Estimated by a model fitted to DFT

a CsCl-type PrHg (100)/monoclinic Gd<sub>3</sub>BiO<sub>3</sub> (100) stack was studied in ML-estimated r2SCAN+rVV10 (remark: this method failed a lab check: work of separation), where its work of separation equals 2.1 J/m².
Within ML-estimated r2SCAN+rVV10, a body-centered tetragonal In (110)/hexagonal LiO (10-12) stack (remark: this method failed a lab check: work of separation) is found to have a work of separation of 1 J/m².
Within ML-estimated r2SCAN+rVV10, Pnma Pt2Ge3(100) on Immm V3B4(112) is found to have a work of separation of 3.1 J/m².
Within ML-estimated r2SCAN+rVV10, a CsCl-type PrCd (110)/tetragonal Nb<sub>3</sub>B<sub>2</sub> (100) stack is found to have a work of separation of 3 J/m².
a cubic HoTl (100)/cubic YIr<sub>2</sub> (111) stack was studied in ML-estimated r2SCAN+rVV10, where its work of separation equals 3.7 J/m².
a tetragonal Ba<sub>2</sub>Nb<sub>5</sub>O<sub>9</sub> (001)/cubic LaSe (100) stack was studied in ML-estimated r2SCAN+rVV10, where its work of separation equals 2.4 J/m².
Within ML-estimated r2SCAN+rVV10, a hexagonal ZnS (0001)A [4H polytype]/rhombohedral CdCl<sub>2</sub> (0001) stack is found to have a work of separation of 0.2 J/m².
Within ML-estimated r2SCAN+rVV10, the orthorhombic perovskite-type LaScO<sub>3</sub> (001)–CuZn (110) interface (remark: this method failed a lab check: a work of adhesion's change between two substrates) is found to have a work of separation of 1.1 J/m².
a rhombohedral RbHoS<sub>2</sub> (0001)/tetragonal Ba<sub>2</sub>ZnN<sub>2</sub> (110) stack was studied in ML-estimated r2SCAN+rVV10, where its work of separation equals 0.3 J/m².
Within ML-estimated r2SCAN+rVV10, a cubic HfB<sub>12</sub> (110)/cubic AuZn (110) stack is found to have a work of separation of 2.9 J/m².
Within ML-estimated r2SCAN+rVV10, the Ta-terminated TaN (0001) (ε-TaN type)–RuAl (110) interface (remark: this method has passed no lab check, and failed one on pairs that react) is found to have a work of separation of 5.4 J/m².
a trigonal Co<sub>2</sub>AlSi<sub>2</sub> (11-20)/cubic Fe (110) stack was studied in ML-estimated r2SCAN+rVV10, where its work of separation equals 4.1 J/m².